About these data: all values are estimated by a machine-learned model of the named method and are neither calculated nor measured. Some random noise has been added.

For reference, the ML-predicted r2SCAN interfacial segregation energy (energy at the preferred interface site, taking the semiconductor interior as zero) for S on a host lattice site at the buried interface of RhGe-covered Si(001) (remark: an idealized interface) is about -1.8 eV.
For the Ni interstitial where V meets Si(110) (remark: an idealized interface), we find the ML-predicted r2SCAN solute segregation energy (energy with the dopant at its preferred interface site less that with it in the semiconductor) to be -1.53 eV.
This section concerns an extra Pt atom between lattice sites sitting between the Mo film and the Si(111) surface (remark: an idealized interface), whose segregation energy (final minus initial energy as the dopant leaves the semiconductor interior for the best interface site) in ML-predicted r2SCAN is -2.31 eV.
For the segregation energy per dopant atom of interstitial Fe in the interfacial region of NbNi3/Si(111) (remark: an idealized interface), ML-predicted r2SCAN yields -2.20 eV.
When B substituting for Si at the boundary between Si(001) and a film of Ti2Pd3 (remark: an idealized interface) is treated with ML-predicted r2SCAN, the dopant segregation energy (best interface site relative to the semiconductor interior, negative if the interface is preferred) is about -0.4 eV.
ML-predicted r2SCAN | the Co_i defect at the interface between YGe and Si(110) (remark: an idealized interface) | interfacial segregation energy | -2.6 eV
In ML-predicted r2SCAN, the interfacial dopant segregation energy associated with a single Ni interstitial at the plane of contact between C49-TiSi2 and SiGe(001) (remark: an idealized interface) is about -2.10 eV.
The predicted minimum segregation energy (interface minus semiconductor interior, at the most favourable site) for substitutional Zn on the Si site in the interfacial region of amorphous Si0.7Ge0.3O2/Si(001) (remark: an idealized interface; a learned potential made the glass), using ML-predicted r2SCAN, is -0.2 eV.
ML-predicted r2SCAN | amorphous Ti0.6Zn0.4O1.6 on SiGe(001) with one Pt atom in an interstitial position at the interface (remark: an idealized interface; a learned potential made the glass) | dopant segregation energy (best interface site relative to the semiconductor interior, negative if the interface is preferred) | about -0.7 eV
Evaluating the interface segregation energy (referenced to the dopant inside the semiconductor, negative if the best interface site attracts it) for one vanadium atom in an interstitial position at the plane of contact between amorphous Zr0.8Sc0.2O1.9 and Ge(001) (remark: an idealized interface; a learned potential made the glass) with ML-predicted r2SCAN gives about -2.4 eV.
ML-predicted r2SCAN predicts the solute segregation energy (energy with the dopant at its preferred interface site less that with it in the semiconductor) for the Ti_i defect at the interface between amorphous Zn0.7Zr0.3O1.3 and Si(001) (remark: an idealized interface; a learned potential made the glass) to be -1.79 eV.
This section concerns the N interstitial at the plane of contact between Sn and Si(110) (remark: an idealized interface), whose segregation energy (negative when the best interface site is more stable than a site inside the semiconductor) in ML-predicted r2SCAN is about -0.9 eV.
The interface segregation energy obtained with ML-predicted r2SCAN for one O atom in an interstitial position at the boundary between SiGe(001) and a film of amorphous La0.9Ga0.1O1.5 (remark: an idealized interface; a learned potential made the glass) is -0.26 eV.
We consider one Mg atom in place of a host Ge atom at an interface site in the Sb/Ge(001) stack (remark: an idealized interface), for which the ML-predicted r2SCAN segregation energy (final minus initial energy as the dopant leaves the semiconductor interior for the best interface site) is -1.8 eV.
If ML-predicted r2SCAN is used for one Na atom in an interstitial position at the interface of Rh2P (relaxed from COD 1539071) on SiGe(110) (remark: an idealized interface), the resulting interface segregation energy (referenced to the dopant inside the semiconductor, negative if the best interface site attracts it) is -0.95 eV.
In ML-predicted r2SCAN, the energy of segregation (dopant at the optimal interface site minus dopant in the semiconductor) associated with the ScNi2/Ge(110) interface with an extra F atom between lattice sites (remark: an idealized interface) is -1.5 eV.
Entry for N on the Si sublattice at the plane of contact between Sc and Si(001) (remark: an idealized interface): ML-predicted r2SCAN interface segregation energy (lowest-energy interface site minus semiconductor bulk site) = -3.71 eV.
